Calculated results with some random noise added

Task: estimate the approximate HSE06 result for a complex of substitutional Nb on the Hf site and substitutional N on the O site in monoclinic HfO2 [No. 14] (remark: the host may rearrange around N_O–Nb_Hf(+4); the host may rearrange around N_O(+3)).
Answer: E_bind (N_O (q = +3) + Nb_Hf (q = +1) -> (N_O-Nb_Hf) (q = +4), energy cost of separating the pair) -0.7 eV